Estimates from a network trained on simulations for real and hypothetical materials (not calculations)

an ML model of the study of a defect (r²SCAN+rVV10, against HSE06's band edges) run on ZnCa2AsN (P2_1/m, no. 11), C_N (remark: further charges may be stable) finished: defect's formation energy in mid-gap, under the growth that favours it = 2.74 eV
ML-r²SCAN+rVV10 with HSE06 band edges run on LaPS3 (Pnma, no. 62), P_S, growth conditions giving the lowest defect formation energy (remark: further charges may be stable) finished: formation energy with Fermi level in mid gap = 1.63 eV
ML-r²SCAN with HSE06 band edges run on BaY4Si5O17 (P21/m), interstitial H, in the growth that favours it most (remark: further charges may be stable) finished: formation energy with Fermi level in mid gap = 1.16 eV
ML-r²SCAN with HSE06 band edges run on Sc3YO6 (P2_1/m, no. 11), I_O, growth conditions giving the lowest defect formation energy (remark: further charges may be stable) finished: formation energy with Fermi level in mid gap = 2.29 eV
ML-r²SCAN+rVV10 with HSE06 band edges run on Zn2TeSe (P3m1), Ge on Se's site, in the growth that favours it most (remark: further charges may be stable) finished: formation energy with Fermi level in mid gap = 1.79 eV
ML-r²SCAN with HSE06 band edges run on Ga4ZnAs4S (R3m, no. 160), Eu_Zn, growth conditions giving the lowest defect formation energy (remark: further charges may be stable) finished: formation energy with Fermi level in mid gap = 1.66 eV
an ML model of the study of a defect (r²SCAN+rVV10, against HSE06's band edges) run on AlLi3Sb2 (Cmce, no. 64), Ga_i (remark: further charges may be stable) finished: defect's formation energy in mid-gap, under the growth that favours it = 1.80 eV
ML-r²SCAN with HSE06 band edges run on RaSr2P2 (P-3m1), Sr on P's site, in the growth that favours it most (remark: further charges may be stable) finished: formation energy with Fermi level in mid gap = 1.87 eV
ML-r²SCAN with HSE06 band edges run on C13H14N4OS (P2_1, no. 4), S_H, growth conditions giving the lowest defect formation energy (remark: further charges may be stable) finished: formation energy with Fermi level in mid gap = 1.71 eV
ML-r²SCAN with HSE06 band edges run on Cu2AgSbS4 (I-42m, no. 121), Mg_Cu, growth conditions giving the lowest defect formation energy (remark: further charges may be stable) finished: formation energy with Fermi level in mid gap = 0.57 eV
ML-r²SCAN with HSE06 band edges run on SrMg2O3 (Cmc2_1, no. 36), Li_Mg, growth conditions giving the lowest defect formation energy (remark: further charges may be stable) finished: formation energy with Fermi level in mid gap = -0.03 eV
ML-r²SCAN+rVV10 with HSE06 band edges run on Al2CaTe4 (P4/nbm, no. 125), Mg_Al, growth conditions giving the lowest defect formation energy (remark: further charges may be stable) finished: formation energy with Fermi level in mid gap = 0.38 eV